Rough figures, taken from calculations and perturbed at random

Crystal & Space group & System & Theory & Remark & Result \\
\hline
Si & - & diffusion of interstitial Al, q = +1 & approximate DFT-HSE06 & - & barrier to migration along, but not necessarily only along, [1 0 $\bar{1}$] 1.81 eV \\
Se2 W1 & P6$_{3}$/mmc, #194 & diffusion of interstitial Co, bulk 2H, q = +1, unpaired electrons: 2 & approximate DFT-HSE06 & - & barrier to migration along the (0 0 1) plane 0.33 eV \\
BAs & F-43m & Be migration by the vacancy mechanism, zinc-blende, on B's site, paired with a vacancy of B, charge -4 & approximate DFT-r2SCAN & The guest and the vacancy have formal charges of one sign, so they may repel, and be kept together only by the definition; In r2SCAN a form with the empty site further from the guest, or the host further rearranged, lies up to 0.3 eV below the lowest compact form; The r2SCAN search in 216 sites also met a path whose top is at only about 3.1 eV & E$_{mig}$ for 3D diffusion 3.29 eV \\
Cu2 O1 & Pn$\bar{3}$m, #224 & diffusion of interstitial Al, cuprite, q = +1 & approximate DFT-r2SCAN & The r2SCAN search in the smaller supercell gave a path whose top lies 0.6 eV above this path's highest saddle in that same cell; r2SCAN's barrier changed by +0.35 eV from the smaller supercell to the larger, so it may not be converged in the cell's size; In r2SCAN a form with the displaced host atom further from the guest, or the host further rearranged, lies up to 0.2 eV below the lowest compact form & E$_{mig}$ for 3D diffusion 0.89 eV \\
B1 N1 & F$\bar{4}$3m, #216 & migration of the La$_{B}$–v$_{B}$ pair, zinc-blende, q = -3 & approximate DFT-r2SCAN & - & E$_{mig}$ for 3D diffusion 5 eV \\
Ga1 N1 & - & migration of the F$_{N}$–v$_{N}$ pair, q = +3 & approximate DFT-r2SCAN & The guest and the vacancy have formal charges of one sign, so they may repel, and be kept together only by the definition & barrier to migration along the (0 0 1) plane 3.38 eV \\
Te1 Zn1 & - & migration of the Ti$_{Zn}$–v$_{Zn}$ pair, q = 0 & approximate DFT-HSE06 & - & E$_{mig}$ for 3D diffusion 1.56 eV \\
YOF & R-3m & C migration by the interstitial mechanism, rhombohedral, charge +4 & approximate DFT-r2SCAN & In r2SCAN a form with the displaced host atom further from the guest, or the host further rearranged, lies up to 0.2 eV below the lowest compact form; In r2SCAN the search met a form with two or more host atoms on other elements' sites, 1.8 eV under the path's top & barrier to migration along the (0 0 1) plane 1.33 eV \\
N2 O1 Si2 & Cmc2$_{1}$, #36 & diffusion of interstitial Sn, orthorhombic, q = 0 & approximate DFT-r2SCAN & - & migration energy (E$_{m}$) parallel to [0 0 1] 0.97 eV \\
LaAlO3 & R-3c & Cu migration by the interstitial mechanism, rhombohedral, charge +1 & approximate DFT-r2SCAN & - & E$_{mig}$ for 3D diffusion 1.17 eV \\
Al1 As1 & - & diffusion of interstitial H, q = -1 & approximate DFT-HSE06 & - & E$_{mig}$ for 3D diffusion 1.43 eV \\
O1 Sn1 & P4/nmm, #129 & diffusion of interstitial Fe, tetragonal, q = +1, unpaired electrons: 3 & approximate DFT-HSE06 & - & barrier to migration along the (0 0 1) plane 0.42 eV \\
O1 Zn1 & - & migration of the Sn$_{Zn}$–v$_{Zn}$ pair, q = 0 & approximate DFT-HSE06 & - & barrier to migration along the (0 0 1) plane 1.56 eV \\
Ge & - & diffusion of interstitial Ta, q = +1, unpaired electrons: 2 & approximate DFT-r2SCAN & - & E$_{mig}$ for 3D diffusion 0.96 eV \\
O3 Sc2 & Ia$\bar{3}$, #206 & migration of the Cl$_{O}$–v$_{O}$ pair, bixbyite, q = +3 & approximate DFT-r2SCAN & - & E$_{mig}$ for 3D diffusion 2.34 eV \\
Ge1 O2 & P3$_{1}$21, #152 & diffusion of interstitial Ru, α-quartz, q = +1, unpaired electrons: 3 & approximate DFT-r2SCAN & - & migration energy (E$_{m}$) parallel to [0 0 1] 0.1 eV \\